Predictions of a model fitted to DFT.

According to ML-r²SCAN, Rh1 Sn1 Ta4 [P4/mcc, No. 124] has a ΔEf of -0.2 eV atom⁻¹.
According to ML-r²SCAN, Ho12 Sn1 Ta3 Te8 [P4/mmm, No. 123] has a ΔEf of -1.1 eV atom⁻¹.
According to ML-GGA-PBEsol, Ba2 Ga3 Ni3 Ru4 [C222, No. 21] has a resistivity ρ at 300 K of 64 μΩ-cm.
At the ML-r²SCAN level, tin-selenium-sulfur glass (7 at.% Sn, 82 at.% Se and 11 at.% S) (remark: a learned potential made the glass) shows a static k value of 8.
At the ML-r²SCAN level, a neutral Pb vacancy in ZrGePb2O6 [P4mm] (Pb-rich) shows a formation energy of 4.6 eV.
According to ML-HSE, Fe2 O4 Sr1 [Cmc2_1, No. 36] has a clamped-ion dielectric permittivity ε(∞) of 3.8.
At the ML-r²SCAN level, the Mg–Nb antisite pair in Mg1 N3 Nb2 [P-31m, No. 162] (charge: 0) shows a defect formation energy E_form of a closely spaced antisite pair of 0.6 eV.
According to ML-HSE, Br20 Ca5 Cd3 Mn2 [P2_12_12, No. 18] has a clamped-ion dielectric permittivity ε(∞) of 3.4.
According to ML-r2SCAN+rVV10 with HSE06 band edges, Sb_{Al} in Al2 As3 K3 [P2_1/m, No. 11] (in the growth that favours it most) (remark: further charges may be stable) has a formation energy (EF = Eg/2) of 1.3 eV.
At the ML-r2SCAN+rVV10 level, Si0.488B0.512:H glass (18 at.% H, 2.262 g/cc) (remark: a learned potential made the glass) shows a ΔEf of 0.2 eV atom⁻¹.
According to ML-r²SCAN, Nb2 Ni1 Si1 [P4/mmm, No. 123] has a B0 of 202 GPa.
According to ML-r²SCAN, neutral Va_{Mn} in B4 Fe1 Mn1 [Pmc2_1, No. 26] (Mn-rich) has a formation energy of 2.0 eV.
At the ML-r2SCAN+rVV10 level, Hf5Te4(100) deposited on MgAl2C2(0001) (remark: this method failed a lab check) shows an ideal work of separation (W_sep) of 0.5 J/m2.
According to ML-r2SCAN+rVV10, (Te0.7Zr0.3)O2 glass (remark: a learned potential made the glass) has a volumetric mass density of 5.3 g/cm3.
According to ML-HSE06+SOC, the junction between In0.25Ga0.75As0.75Sb0.25 and Cd0.8125Hg0.1875S, coherently strained to (001)-oriented InP (remark: this method failed a lab check) has a hole barrier from In0.25Ga0.75As0.75Sb0.25 into Hg0.1875Cd0.8125S of 1.4 eV.
According to ML-r2SCAN on a learned potential's paths, Al diffusion via vacancies in Al1 Ca1 Ni1 [Pnma, No. 62] (path: the easiest) has an activation barrier for hopping of 1.3 eV.
According to ML-r²SCAN, a (10-10) slab of Co1 Ge1 Ni1 [P6_3/mmc, No. 194] has a surface formation energy of 1.6 J/m2.
According to ML-r²SCAN, Ca4ThMg12Zn2N14 [P-1] has an optical dielectric constant calculated with r2SCAN of 6.1.
According to ML-r²SCAN, Si3 Zn1 Zr5 [P6_3/mcm, No. 193] has a ΔEf of -0.7 eV atom⁻¹.
At the ML-r²SCAN level, a neutral Ca vacancy in Ca2BaO3 [P-3m1] (Ca-rich) shows a formation energy of 8.1 eV.
According to ML-r²SCAN, Al8 F22 Mg1 O2 [P3m1, No. 156] has a conduction-band effective mass of 0.6 mₑ.
At the ML-r²SCAN level, Ir1 Sn1 Sr1 Zn1 [R3m, No. 160] shows an unscreened plasma frequency of 4.5 eV.
According to ML-r2SCAN with HSE06 band edges, the InAs(001)–ScAl3 interface (remark: this method failed a lab check) has an n-type SBH of -0.6 eV.
According to ML-r2SCAN with HSE06 band edges, Ge_{i} in Be1 Ge1 N2 [Pna2_1, No. 33] (remark: further charges may be stable) has a (0/−) acceptor level above the valence band of 3.8 eV.
At the ML-r2SCAN+rVV10 with HSE06 band edges level, P42/mnm RuO2(100) on P63mc GaN(10-10) (remark: this method failed a lab check) shows an n-type SBH of 1.9 eV.
According to ML-r2SCAN+rVV10, P63/mmc Ru(10-10) on Pnma CaZrO3(010) (remark: this method failed a lab check) has an ideal work of separation (W_sep) of 2.0 J/m2.
At the ML-r2SCAN with HSE06's shift level, Y-doped Ta2O5 glass (20 cation % Y) (remark: a learned potential made the glass; this method failed a lab check) shows an estimated Tauc gap of 4.7 eV.
According to ML-r2SCAN+rVV10, I4/mmm Ba2SnO4(001) on Pm-3m LaPd3(100) (remark: this method failed a lab check) has an ideal work of separation (W_sep) of 1.5 J/m2.
According to ML-r²SCAN, Au1 Ge1 O6 Ta1 [P312, No. 149] has an optical dielectric constant calculated with r2SCAN of 6.4.
At the ML-HSE level, H17 N3 O1 Zr15 [P-1, No. 2] shows an estimated Eg of 0.0 eV.
At the ML-r2SCAN+rVV10 level, Nb3 O1 Sr6 [Cmc2_1, No. 36] shows a B0 of 26 GPa.
According to ML-r²SCAN, As1 Ge2 Li1 O6 [C2/c, No. 15] (at 300 K) has a lattice thermal conductivity κl in the absence of isotopic disorder of 3.0 W m⁻¹ K⁻¹.